Na4MoO5 (P21/c) | ML-r2SCAN+U | K0: 61 GPa
D0a Cu3Al(100)/enargite-type copper selenophosphate (010) junction | ML-r2SCAN+rVV10 (remark: this method failed a lab check) | separation work: 1.25 J m-2
Rb3Sc6MnSe2O24 (Cc, No. 9) | ML-r2SCAN+U | hole effective mass: 9.8 m_0
HfAgPO (P3) | ML-HSE06 | electronic dielectric constant: 11.2
amorphous Ge27Sb13Se36Te24 | ML-r2SCAN+rVV10 (remark: a learned potential made the glass) | E: 20.7 GPa
Er3Sb2Se (Immm) | ML-r2SCAN | shear modulus G: 45.9 GPa
MgTa2O3 (magnesium tantalum oxide) (P63/mcm, No. 193), (11-21) surface plane | ML-LDA | γ_surf: 2.12 J m-2
(201) Lu4Sn2SbTe6 surface (P-1, No. 2) | ML-r2SCAN+rVV10 | E_vac − EF: 4.44 eV